Machine-learning estimates, not calculations

Compound  Theory  Remark  W_sep [J/m^2]
CrB(111) (Cmcm) deposited on SrP(10-10) (P-62m)  estimated r²SCAN+rVV10  this method failed a lab check: work of separation  2.17
Ta2Si(101) (I4/mcm) deposited on Au(110) (Fm-3m)  estimated r²SCAN+rVV10  -  3.36
PdCu3(100) (Pm-3m) deposited on RhSi(100) (P2_13)  estimated r²SCAN+rVV10  -  3.02
Co(0001) (P6_3/mmc) deposited on NiTiO3(0001) (R-3)  estimated r²SCAN+rVV10  this method failed a lab check: work of separation  0.79
P-6m2 WC(11-20) on Cmc21 Zn2PN3(100)  estimated r²SCAN+rVV10  this method failed a lab check: work of separation  2.05
Sn(100) (I4_1/amd) deposited on Na3As(0001) (P6_3/mmc)  estimated r²SCAN+rVV10  this method failed a lab check: work of separation  0.59
Pb(100) (Fm-3m) deposited on Ni3Si(100) (Pm-3m)  estimated r²SCAN+rVV10  -  2.98
LaSb(100) (Fm-3m) deposited on Mo5Ge3(110) (I4/mcm)  estimated r²SCAN+rVV10  -  2.04
Co(0001) (P6_3/mmc) deposited on SrNb4O6(001) (P4/mmm)  estimated r²SCAN+rVV10  -  1.66
NdPt2(110) (Fd-3m) deposited on Nb4AlC3(0001) (P6_3/mmc)  estimated r²SCAN+rVV10  -  3.98
Lu(10-11) (P6_3/mmc) deposited on Ca3SnO(110) (Pm-3m)  estimated r²SCAN+rVV10  this method failed a lab check: work of separation  1.14
Re(0001) (P6_3/mmc) deposited on NaN3(11-20) (R-3m)  estimated r²SCAN+rVV10  this method failed a lab check: work of separation  0.7
C2/m NbAs2(001) on I41/amd MoB(001)  estimated r²SCAN+rVV10  -  3.4
ScPt3(100) (Pm-3m) deposited on Cu2ZnSnSe4(100) (I-4)  estimated r²SCAN+rVV10  this method failed a lab check: work of separation  2.37
interface between Cu(001) and Al-terminated aluminium diboride-type AlB2(0001)  estimated r²SCAN+rVV10  this method has passed no lab check, and failed one on pairs that react  3.42
NdPt2(110) (Fd-3m) deposited on RuO2(100) (P4_2/mnm)  estimated r²SCAN+rVV10  -  3.4
Os(0001) on Sb2O3(100) (valentinite structure)  estimated r²SCAN+rVV10  this method failed a lab check: a work of adhesion's change between two substrates  0.77
Re(0001) (P6_3/mmc) deposited on BaMoO3(100) (Pm-3m)  estimated r²SCAN+rVV10  -  2.79
V(100) (Im-3m) deposited on CdTe(100) (F-43m)  estimated r²SCAN+rVV10  this method failed a lab check: work of separation  2.04
TbZn(110) (Pm-3m) deposited on LaTe(100) (Fm-3m)  estimated r²SCAN+rVV10  -  1.33
Ta(110) (Im-3m) deposited on ZrTe3(001) (P2_1/m)  estimated r²SCAN+rVV10  -  2.11
CdZnTe2(112) (P-4m2) [zincblende (110)] deposited on CaCN2(01-12) (R-3m)  estimated r²SCAN+rVV10  -  0.36
P213 CoSi(110) on Fm-3m Rh(100)  estimated r²SCAN+rVV10  -  4.41
YNi2(100) (Fd-3m) deposited on VN(100) (Fm-3m)  estimated r²SCAN+rVV10  -  2.46